Surrogate-model predictions

At the ML-r2SCAN+rVV10 level, Tc(10-10) with a PtSn2(111) overlayer shows an interfacial work of separation of 2.5 J/m².
At the ML-r2SCAN+rVV10 level, YGa2(11-20) with a Nb3Al2C(110) overlayer shows an interfacial work of separation of 2.8 J/m².
At the ML-r2SCAN+rVV10 level, ZrTe(10-11) with a Nb3Au(100) overlayer shows an interfacial work of separation of 3.1 J/m².
According to ML-r2SCAN+rVV10, Fm-3m CdO(100) on P-4m2 Si3Ge(110) [diamond structure (100)] has an interfacial work of separation of 2.3 J/m².
According to ML-r2SCAN+rVV10, TlBiS2(0001) with an Y2C(0001) overlayer (remark: this method failed a lab check: work of separation) has an interfacial work of separation of 0.7 J/m².
At the ML-r2SCAN+rVV10 level, Im-3m Mo(110) on I4/mcm W2B(211) shows an interfacial work of separation of 5.9 J/m².
According to ML-r2SCAN+rVV10, trigonal Pr2O3(01-11) with a Ra(110) overlayer (remark: this method failed a lab check: work of separation) has an interfacial work of separation of 0.7 J/m².
According to ML-r2SCAN+rVV10, I4/mcm TlInTe2(211) on P63/mmc InSe(0001) has an interfacial work of separation of 0.2 J/m².
According to ML-r2SCAN+rVV10, SmRh(110) with a Sr(10-11) overlayer has an interfacial work of separation of 1.6 J/m².
According to ML-r2SCAN+rVV10, BaI2(001) with a VIr3(111) overlayer (remark: this method failed a lab check: work of separation) has an interfacial work of separation of 0.8 J/m².
At the ML-r2SCAN+rVV10 level, K2Te(111) with an Os(0001) overlayer (remark: this method failed a lab check: work of separation) shows an interfacial work of separation of 0.9 J/m².
According to ML-r2SCAN+rVV10, Cu(111) with a Rh(110) overlayer has an interfacial work of separation of 3.8 J/m².
According to ML-r2SCAN+rVV10, the Ag(111)/B-terminated ZrB2(0001) interface (remark: this method has passed no lab check, and failed one on pairs that react) has an interfacial work of separation of 2.9 J/m².
At the ML-r2SCAN+rVV10 level, TlBr(110) with a Ca2V2O7(001) overlayer shows an interfacial work of separation of 0.5 J/m².
According to ML-r2SCAN+rVV10, KH(100) with a Li2Te(111) overlayer has an interfacial work of separation of 0.4 J/m².
According to ML-r2SCAN+rVV10, Sc2C(10-10) with a Ti3Al(0001) overlayer has an interfacial work of separation of 2.6 J/m².
At the ML-r2SCAN+rVV10 level, SrO2(001) with a Bi2GeO5(110) overlayer shows an interfacial work of separation of 0.5 J/m².
At the ML-r2SCAN+rVV10 level, Sr2B2O5(100) with a ZnGeP2(101) overlayer shows an interfacial work of separation of 0.8 J/m².
At the ML-r2SCAN+rVV10 level, Ni2B(101) with a FeB(001) overlayer shows an interfacial work of separation of 3.8 J/m².
According to ML-r2SCAN+rVV10, Ni2B(110) with a Hf2Ge(211) overlayer has an interfacial work of separation of 4.2 J/m².
At the ML-r2SCAN+rVV10 level, Sr2PdO3(001) with a Ni(111) overlayer (remark: this method failed a lab check: work of separation) shows an interfacial work of separation of 0.9 J/m².
According to ML-r2SCAN+rVV10, R-3 Y6WO12(01-12) on Pmn21 Cu3AsS4(110) has an interfacial work of separation of 0.9 J/m².
According to ML-r2SCAN+rVV10, VB2(10-12) with a Co2AlSi2(11-20) overlayer has an interfacial work of separation of 3.5 J/m².
At the ML-r2SCAN+rVV10 level, Sc2O2S(0001) with a MgB2(10-11) overlayer (remark: this method failed a lab check: work of separation) shows an interfacial work of separation of 0.9 J/m².